ML estimates (not first-principles results):

[ML-r2SCAN+rVV10] ML SnO in contact with Fe(100): unrelaxed work of separation = 1.75 J/m²
[ML-r2SCAN+rVV10] ML MoSe₂ in contact with Pt(100): unrelaxed work of separation = 1.43 J/m²
[ML-r2SCAN+rVV10] ML SnSe₂ in contact with Sb(011̄2): unrelaxed work of separation = 0.38 J/m²
[ML-r2SCAN+rVV10] ML BiOBr in contact with Y(101̄0): unrelaxed work of separation = 2.04 J/m²
[ML-r2SCAN+rVV10] ML phosphorene in contact with Co(101̄0): unrelaxed work of separation = 3.82 J/m²
[ML-r2SCAN+rVV10] ML HfS₂ in contact with NbN(100): unrelaxed work of separation = 1.54 J/m²
[ML-r2SCAN+rVV10] ML HfS₂ in contact with NiSi₂(111): unrelaxed work of separation = 0.51 J/m²
[ML-r2SCAN+rVV10] monolayer α-In2Se3 (octahedral In down) on VN(100): unrelaxed work of separation = 0.75 J/m²
[ML-r2SCAN+rVV10] ML PbI₂ in contact with HfN(100): unrelaxed work of separation = 1.74 J/m²
[ML-r2SCAN+rVV10] ML PtTe₂ in contact with Nb₂CS₂: unrelaxed work of separation = 0.36 J/m²
[ML-r2SCAN+rVV10] monolayer MoSi2N4 on Al(110): unrelaxed work of separation = 0.28 J/m²
[ML-r2SCAN+rVV10] ML WS₂ in contact with TiS₂: unrelaxed work of separation = 0.28 J/m²
[ML-r2SCAN+rVV10] ML GaS in contact with TaC(100): unrelaxed work of separation = 0.70 J/m²
[ML-r2SCAN+rVV10] ML HfSe₂ in contact with Co(0001): unrelaxed work of separation = 1.03 J/m²
[ML-r2SCAN+rVV10] ML BiOI in contact with HfTe₂: unrelaxed work of separation = 0.21 J/m²
[ML-r2SCAN+rVV10] ML SnO in contact with Ta(111): unrelaxed work of separation = 2.27 J/m²
[ML-r2SCAN+rVV10] ML MoSe₂ in contact with Ag(111): unrelaxed work of separation = 0.71 J/m²
[ML-r2SCAN+rVV10] ML GaS in contact with NiSi₂(110): unrelaxed work of separation = 0.31 J/m²
[ML-r2SCAN+rVV10] ML MoSSe (S side down) in contact with Cu₃Au(111): unrelaxed work of separation = 0.85 J/m²
[ML-r2SCAN+rVV10] monolayer arsenene on HfTe2: unrelaxed work of separation = 0.22 J/m²
[ML-r2SCAN+rVV10] monolayer WSi2N4 on TiN(100): unrelaxed work of separation = 0.46 J/m²
[ML-r2SCAN+rVV10] ML PdSe₂ in contact with Mo(111): unrelaxed work of separation = 5.21 J/m²
[ML-r2SCAN+rVV10] monolayer InSe on VSe2: unrelaxed work of separation = 0.25 J/m²
[ML-r2SCAN+rVV10] monolayer WSi2N4 on ZrTe2: unrelaxed work of separation = 0.27 J/m²